# Learned estimates of DFT results for known or invented materials

an ML model of the study of adsorption in HSE06+D4 (starting from r2SCAN's structures) predicts that the (100) facet of cubic HfNiZn4 (P213) has an adsorption energy of fluorine from HSE06 with the D4 dispersion correction of -2.20 eV. ML-r2SCAN+rVV10 with HSE06 band edges gives the point defect Se_Mg in rhombohedral Mg4TeSe3 (R3m) (in the growth limit that most favours this defect) (remark: further charges may be stable) a formation energy (EF = Eg/2) of 2.82 eV. an ML model of the study of adsorption in HSE06 (starting from r2SCAN+rVV10's structures) predicts that the (0001) facet of hexagonal LaPt2In (P63/mmc) has an E_ads(H) from HSE06 of -0.59 eV. ML-DFT-r2SCAN predicts that Hg2GeBi6AtO16 (Pmn21) has a bulk modulus B of 86 GPa. ML-DFT-r2SCAN predicts that monoclinic ScGaAl2O6 (Cm) has an effective mass of electrons of 0.47 m0. ML-DFT-r2SCAN predicts that the (10-14) facet of rhombohedral Ca3P2 (R-3c) has a surface energy per unit area of 0.75 J m⁻². ML-HSE06 + SOC gives the interface of AlAs with InAs1−xPx (x = 0.9375) grown on In0.375Ga0.625As(001) (remark: this method failed a lab check) a valence band offset ΔEv (positive if lower in the second layer) of -0.08 eV. an ML model of a dielectric-dependent hybrid + SOC predicts that Ba0.5Pb0.5HfO3/PbSnO3 on SmScO3(001) (remark: this method failed a lab check) has a valence band offset ΔEv (positive if lower in the second layer) of 0.07 eV. ML-r2SCAN+U predicts that orthorhombic MgV2(BO3)2 (Pnnm) has a G of 76 GPa. ML-DFT-r2SCAN gives paired Cr-on-Ba and Ba-on-Cr antisites in triclinic Ba2Cr5S10 (P-1) (charge: 0) a total energy change on exchanging the positions of two nearby atoms of 3.54 eV. ML-DFT-r2SCAN predicts that CaSi2 on BeTe(001) has an interface energy E_int of -0.70 J m⁻². ML-DFT-r2SCAN predicts that the (011) facet of orthorhombic V12Al3Sn (Pmmm) has an E_vac − EF of 4.18 eV. ML-r2SCAN with HSE06 band edges gives YNi on GaN(10-10) (remark: this method failed a lab check) an n-SBH of 0.93 eV. ML-r2SCAN+rVV10 gives amorphous Ge20Se68Sn12 (remark: a learned potential made the glass) a mass per unit volume of 4.46 g/cc. ML-DFT-r2SCAN predicts that the neutral point defect V_Al in monoclinic Al4SnO8 (C2/m) (Al-rich conditions) has a formation enthalpy of 13.11 eV. ML-DD-RSH-CAM gives the point defect Cl_S in monoclinic Cu2CdSiSeS3 (Cm) (remark: further charges may be stable) a trap level Et − Ev (0/1−) of 2.68 eV. ML-DFT-r2SCAN gives the (113) facet of orthorhombic Nb8CuPt3 (Pmmm) a surface energy per unit area of 2.46 J m⁻². ML-r2SCAN+rVV10 gives the (310) facet of monoclinic Ga4GeO4 (C2/m) a surface energy per unit area of 0.78 J m⁻². ML-DFT-r2SCAN predicts that amorphous Sb29As32Se39 (remark: a learned potential made the glass) has a static relative permittivity of 22.8. ML-DFT-r2SCAN gives triclinic Na7CuMo7O22 (P-1) a mh of 2.79 m0. ML-DFT-PBEsol predicts that the (10-10) facet of hexagonal ZrTc2 (P63/mmc) has an E_vac − EF of 3.83 eV. ML-r2SCAN+rVV10 predicts that orthorhombic AgCd2InS4 (Fdd2) has a bulk modulus B of 61 GPa. ML-DFT-HSE06 gives trigonal Ba2Zn7(AsO4)6 (P-3) an electronic dielectric constant of 3.12. ML-DFT-r2SCAN gives CoSi2 on GaAs(110) an interface energy E_int of 1.52 J m⁻². ML-r2SCAN+U gives the neutral point defect v_O in monoclinic BaVO4 (C2/m) (O-rich conditions) a formation enthalpy of 0.37 eV. ML-r2SCAN+rVV10 gives monoclinic MnGe2Se4 (Cm) an enthalpy of formation of -0.40 eV atom⁻¹. ML-r2SCAN+rVV10 with HSE06 band edges predicts that Ca on In's site in CaIn2S4 (Fddd) (in the growth that favours it most) (remark: further charges may be stable) has a formation energy (EF = Eg/2) of 1.05 eV. ML-r2SCAN+rVV10 with HSE06 band edges gives Mo2C(101) deposited on AlGaN2(100) [wurtzite (11-20)], lattice match 2 (remark: this method failed a lab check) an n-SBH of 1.80 eV. ML-DFT-PBEsol gives the (001) surface of Ac3Cu4Ga4 (Immm) an E_vac − EF of 2.86 eV. ML-DFT (LDA) gives the (001) facet of orthorhombic BaPd2Al (Pmmn) an E_vac − EF of 2.06 eV. ML-r2SCAN+rVV10 gives HfH2(101) grown on MgF2(110) (remark: this method failed a lab check) a work of separation W_sep of 0.71 J m⁻². ML-r2SCAN+rVV10 gives rhombohedral CaUI6 (R-3) an enthalpy of formation of -1.39 eV atom⁻¹.